Crystal & Theory & Remark & Result \\
\hline
interface of SrSnO3 with Na0.5K0.5NbO3, pseudomorphic on GdScO3(001) & an ML model of a dielectric-dependent hybrid + SOC & this method failed a lab check & conduction band offset ΔE_c (positive if lower in SrSnO3) -0.87 eV \\
interface of PbHfO3 with KTaO3, pseudomorphic on Sr0.5Pb0.5HfO3(001) & an ML model of a dielectric-dependent hybrid + SOC & this method failed a lab check & conduction band offset ΔE_c (positive if lower in PbHfO3) -0.59 eV \\
interface of KNbO3 with Y0.5La0.5ScO3, pseudomorphic on KNbO3(001) & an ML model of a dielectric-dependent hybrid + SOC & this method failed a lab check & conduction band offset ΔE_c (positive if lower in KNbO3) 3.32 eV \\
interface of KNb0.75Ta0.25O3 with Ca0.5Pb0.5Zr0.5Sn0.5O3, pseudomorphic on NdGaO3(001) & an ML model of a dielectric-dependent hybrid + SOC & this method failed a lab check & conduction band offset ΔE_c (positive if lower in KTa0.25Nb0.75O3) 2.34 eV \\
β-Al0.25In0.25Ga1.5O3/β-Al0.5Ga1.5O3 on β-AlIn0.5Ga0.5O3(−201) & an ML model of a dielectric-dependent hybrid + SOC & this method failed a lab check & conduction band offset ΔE_c (positive if lower in β-Al0.25In0.25Ga1.5O3) 0.17 eV \\
interface of β-Ga1.75Al0.25O3 with β-Ga1.5In0.5O3, pseudomorphic on β-Al1.25Ga0.75O3(001) & an ML model of a dielectric-dependent hybrid + SOC & this method failed a lab check & conduction band offset ΔE_c (positive if lower in β-Al0.25Ga1.75O3) -0.69 eV \\
Ba0.5Pb0.5TiO3/CaSnO3 on NdScO3(001) & an ML model of a dielectric-dependent hybrid + SOC & this method failed a lab check & conduction band offset ΔE_c (positive if lower in Ba0.5Pb0.5TiO3) 0.58 eV \\
KTaO3/LaAl0.75In0.25O3 on LaGaO3(001) & an ML model of a dielectric-dependent hybrid + SOC & this method failed a lab check & conduction band offset ΔE_c (positive if lower in KTaO3) 2.66 eV \\
interface of Na0.5K0.5NbO3 with BaTiO3, pseudomorphic on Y0.5Bi0.5Ga0.75Lu0.25O3(001) & an ML model of a dielectric-dependent hybrid + SOC & this method failed a lab check & conduction band offset ΔE_c (positive if lower in K0.5Na0.5NbO3) 0.40 eV \\
interface of BaZrO3 with BaSn0.25Zr0.75O3, pseudomorphic on KTaO3(001) & an ML model of a dielectric-dependent hybrid + SOC & this method failed a lab check & conduction band offset ΔE_c (positive if lower in BaZrO3) 0.52 eV \\
interface of Sr0.5Ba0.5TiO3 with Ba0.5Pb0.5Sn0.5Ti0.5O3, pseudomorphic on SrTiO3(001) & an ML model of a dielectric-dependent hybrid + SOC & this method failed a lab check & conduction band offset ΔE_c (positive if lower in Ba0.5Sr0.5TiO3) 0.85 eV \\
interface of β-AlGa0.5In0.5O3 with β-Al1.25In0.25Ga0.5O3, pseudomorphic on β-Al2Se3(001) & an ML model of a dielectric-dependent hybrid + SOC & this method failed a lab check & conduction band offset ΔE_c (positive if lower in β-AlIn0.5Ga0.5O3) 0.56 eV \\
LaGaO3/Sr0.5Pb0.5SnO3 on PbZr0.5Ti0.5O3(001) & an ML model of a dielectric-dependent hybrid + SOC & this method failed a lab check & conduction band offset ΔE_c (positive if lower in LaGaO3) -1.74 eV \\
interface of β-Ga1.25Al0.75O3 with β-In0.25Al0.75GaO3, pseudomorphic on β-AlIn0.5Ga0.5O3(010) & an ML model of a dielectric-dependent hybrid + SOC & this method failed a lab check & conduction band offset ΔE_c (positive if lower in β-Al0.75Ga1.25O3) -0.22 eV \\
interface of AgNbO3 with K0.5Ag0.5Nb0.75Sb0.25O3, pseudomorphic on BaHf0.25Ti0.75O3(001) & an ML model of a dielectric-dependent hybrid + SOC & this method failed a lab check & conduction band offset ΔE_c (positive if lower in AgNbO3) 0.11 eV \\
interface of NaSbO3 with PbGe0.75Zr0.25O3, pseudomorphic on NdGaO3(001) & an ML model of a dielectric-dependent hybrid + SOC & this method failed a lab check & conduction band offset ΔE_c (positive if lower in NaSbO3) 1.34 eV \\